Rough figures, taken from calculations and perturbed at random

zircon-type ZrSiO4 (I41/amd), copper hopping between interstitial positions, charge state +2, unpaired electrons: 1 by approximate r²SCAN => migration barrier (along [0 0 1]) 0.1 eV
theta-aluminium oxide, silicon-hydrogen pair (Si_Al–H_i) by approximate HSE (remark: at or just beyond a band edge in HSE06) => transition level above valence band (0/-2) 6.9 eV